Rough figures, taken from calculations and perturbed at random.

Turning to Mg incorporated on the Hf sublattice adjacent to Ta incorporated on the Hf sublattice in m-HfO2, the approximate PBE0 transition level above valence band (-2/-3) amounts to about 6.06 eV.
We consider Zn migration by the interstitial mechanism in Al2O3 (C2/m, θ-phase, charge 0), for which the approximate r2SCAN meta-GGA upper bound on the migration barrier (within the (1 0 0) plane) is 2.5 eV.
What does approximate r2SCAN meta-GGA give for the segregation energy at the deepest site of Bi in Cu at 600 K? about -1.68 eV.
With exchange and correlation described by approximate HSE06 hybrid DFT, the segregation energy (from the interior of In0.5Ga0.5P) for an interfacial Fe impurity occupying the Al, Ga or In site in the In0.5Al0.5P-on-In0.5Ga0.5P(001) heterostructure (1.55 × 10¹⁴ atoms per square centimeter) is 0.0 eV.
Within the approximate r²SCAN+rVV10 approximation, the work of separation for Nb2C(01−11) with an Ag(111) overlayer takes the value about 2.60 J/m².
The approximate HSE06 hybrid DFT transition level above valence band (0/-1) for a substitutional Au impurity adjacent to a substitutional S impurity in c-Si is 1.16 eV.
Based on approximate r2SCAN meta-GGA, the upper bound on the migration barrier (in all three dimensions) for migration of the Mn interstitial in SnO2 (P4_2/mnm, #136, rutile, charge state +2, unpaired electrons: 5) is estimated at 2.25 eV.
Next is Al incorporated on the Si sublattice adjacent to P incorporated on the C sublattice in 4H-SiC, where approximate r2SCAN meta-GGA puts the lowest energy found relative to the nearest pair (charge 0, 4.4 Å apart) at 0.2 eV.
The short answer is that the approximate HSE06 hybrid DFT metastable transition level below conduction band (+3/+2) for N incorporated on the O sublattice adjacent to a missing Al atom in sapphire (Al2O3) (remark: N_O–v_Al(+2) can rearrange into a lower defect; N_O–v_Al can rearrange into a lower defect) is about 6.62 eV.
The short answer is that the approximate HSE06 hybrid DFT transition level below conduction band (-1/-2) for F incorporated on the O sublattice adjacent to an interstitial H atom in cubic Sc2O3 (Ia-3, #206) is about 0.27 eV.
